compound; space group; functional; Re ε_r at 633 nm wavelength
ZnCoFeNb; F-43m, cubic; ML-r2SCAN; 6.7
RuGa2Ta; F-43m, cubic; ML-r2SCAN; 6.7
Heusler InAg2La; -; ML-r2SCAN; -8.8
Ni3Mn2; I4/mmm, tetragonal; ML-r2SCAN; -0.5
Cu6Ga4Zn14Zr6Y3; R3m, rhombohedral; ML-r2SCAN; -0.9
SrSn; Cmcm; ML-r2SCAN; 14.0
Mg6Zn6Ge15Ir4Pd4; C2/m, monoclinic; ML-r2SCAN; 3.3
Al2Ga; P63/mmc; ML-r2SCAN; -51.0
YRuRhGe2; P-1; ML-r2SCAN; 3.7
Mn3Pd2Nb; P4/mmm, tetragonal; ML-r2SCAN; -3.3
Ga4AlNi3La2; P-4m2, tetragonal; ML-r2SCAN; -3.1
Sr2Dy4GaZn3; P-4m2; ML-r2SCAN; -3.2
SnPtYSi; Cmcm, orthorhombic; ML-r2SCAN; 2.9
Al4Ni3Sc2; Fmmm, orthorhombic; ML-r2SCAN; -3.4
Mn4Sr3P4; C2/m, monoclinic; ML-r2SCAN; 7.5
ZnInPt4Bi2; P-3m1, trigonal; ML-r2SCAN; -7.2
Mg8Ga2Al; Immm; ML-r2SCAN; -23.4
GaRhV6; Pm-3, cubic; ML-r2SCAN; -10.0
Tb3SiSr2; Immm; ML-r2SCAN; -0.8
BaMg2CoIr2; P21/m; ML-r2SCAN; 2.1
Sc8Hf4Se21N3; P-62m, hexagonal; ML-r2SCAN+rVV10; 12.3
Au2Pt9Ni; P4/mmm, tetragonal; ML-r2SCAN; -19.8
NbHfGe2N2; P4mm, tetragonal; ML-r2SCAN; 9.3
Sc6PtGa2; Immm; ML-r2SCAN; -2.4